# Machine-learning estimates for real and hypothetical materials (not simulated directly)

With ML-r2SCAN+rVV10, we obtain for orthorhombic AsBiSb2Sr6 in Fmm2, No. 42 a bulk modulus K of 32.5 GPa.
With ML-r2SCAN, we obtain for amorphous Si74La21Sr5 oxide (remark: a learned potential made the glass) an estimated band gap (tail states included) of 4.50 eV.
With ML-r2SCAN+rVV10 with HSE06 band edges, we obtain for cubic PbSe(100) covered by cubic RuS2(100) a hole barrier from RuS2 into PbSe of -0.90 eV.
Calculations on monoclinic AsO6PSb2 in P2, No. 3 with ML-r2SCAN and r2SCAN+rVV10 yield a static dielectric constant ε_0 of 10.1.
Calculations on monoclinic barium strontium manganese oxide Ba7SrMn4O12 in Pm, No. 6 with ML-r2SCAN+rVV10 yield a conduction-band effective mass of 0.87 mₑ.
Calculations on Sc vacancy (V_Sc) diffusion in tetragonal Sc-Pt-Al compound ScPt4Al in I4/mmm, No. 139 (path: the easiest) with ML-r2SCAN on a learned potential's paths yield a migration energy of 2.35 eV.
Calculations on trigonal Ba-Mn-Pd compound BaMn2Pd2 in P-3m1, No. 164 with ML-r2SCAN and r2SCAN+rVV10 yield a high-frequency relative permittivity of 10.2.
With ML-r2SCAN with HSE06 band edges, we obtain for Rh3Te2/InGaAs2(110) (remark: this method failed a lab check) an electron Schottky barrier of 0.08 eV.
Calculations on the junction between Ge and In0.0625Al0.4375Ga0.5As grown on Ge(110) with ML-HSE06 + SOC (remark: this method failed a lab check) yield an electron barrier from Ge into In0.0625Al0.4375Ga0.5As of 0.29 eV.
Calculations on NbPt2/Ga2AsP(001) with ML-r2SCAN yield a γ_int of 1.01 J m-2.
With ML-r2SCAN, we obtain for orthorhombic SSeTh2 in Aea2, No. 41 an estimated band gap E_g of 0.00 eV.
Calculations on Ca2Zn2(CF2)F2 in P63/mmc with ML-GW (G0W0 from r2SCAN) yield an estimated band gap E_g of 3.18 eV.